Machine-learning estimates, not calculations

| compound | symmetry | system | functional | remark | result |
|---|---|---|---|---|---|
| w-aluminum nitride | - | Mg(Al)–Fe(Al) complex | ML-estimated HSE06 | shallow levels aren't counted | transition level above valence band (0/-1) 1.09 eV |
| diamond cubic silicon | Fd3̄m | Kᵢ–Hᵢ complex | ML-estimated HSE06 | - | binding energy (positive if they attract) (between neutral defects) 1.47 eV |